rhombohedral Na3PtGa3O8 [R-3m]
functional: ML-GW (G₀W₀@r2SCAN)
estimated band gap: 4.8 eV

tetragonal Sr5OSe4 [I4]
functional: ML-DD-r2SCANH with spin-orbit coupling
estimated band gap: 4.1 eV

tetragonal HfSnO4 [I-4m2]
functional: ML-HSE06
estimated band gap: 4.9 eV

rhombohedral Sc2Ti5O13 [R3]
functional: an ML model of an optimally tuned hybrid with spin-orbit coupling
estimated band gap: 4.5 eV

triclinic C13H6F5N [P-1]
functional: ML-HSE06
estimated band gap: 3.4 eV

KPaS3 [Pm-3m]
functional: ML-HSEsol
estimated band gap: 2.1 eV

Mg6AgAu2Ge [R3]
functional: ML-HSE06
estimated band gap: 0.0 eV

monoclinic K3YSc2U6O24 [P2_1]
functional: ML-HSE06
estimated band gap: 3.6 eV

Rb2GdInO4 [P-3m1]
functional: ML-GW (G₀W₀@r2SCAN)
estimated band gap: 4.2 eV

monoclinic BaCuAsSe3 [P2_1/m]
functional: ML-HSE06
estimated band gap: 1.0 eV

cubic Ba2GaNbO6 [Fm-3m]
functional: ML-HSE06
estimated band gap: 4.9 eV

tetragonal Mn4Zn7Mo4AsTe16 [I-4]
functional: ML-HSEsol
estimated band gap: 0.7 eV

ScTi4Ag6Se11 [Aem2]
functional: ML-HSE06
estimated band gap: 0.5 eV

monoclinic NaLiSrMgF6 [Pc]
functional: ML-HSE06
estimated band gap: 9.6 eV

rhombohedral Ag2TaNbO6 [R3]
functional: ML-HSE06
estimated band gap: 3.5 eV

orthorhombic Ca2ZnAs2 [Cmc2_1]
functional: ML-HSE06
estimated band gap: 1.5 eV

orthorhombic Gd6Y2Bi2O17 [Imma]
functional: ML-GW (G₀W₀@r2SCAN)
estimated band gap: 3.1 eV

monoclinic Sr6Hf3TiGa2O17 [P2_1]
functional: ML-HSE06
estimated band gap: 4.9 eV

tetragonal Li2CoO4 [I4_1/amd]
functional: ML-HSE06
estimated band gap: 1.2 eV

monoclinic Y4Ti3O12 [Pc]
functional: ML-DD-RSH-CAM with spin-orbit coupling
estimated band gap: 5.8 eV

BaYPuO6 [P-1]
functional: ML-HSE06
estimated band gap: 3.3 eV

La3SbTe6Ir2Br4O20 [C2/m]
functional: ML-HSE06
estimated band gap: 2.8 eV

rhombohedral Ca2SnAsS6O24 [R3]
functional: ML-HSE06
estimated band gap: 1.7 eV

Pr2HfWO8 [Cmcm]
functional: ML-HSE06
remark: 4f levels left out
estimated band gap: 4.0 eV